Estimated by a model fitted to DFT

[ML-r²SCAN] diamond-cubic carbon (#227), interstitial bismuth (Bi_i) diffusion, neutral charge state: migration barrier = 5.55 eV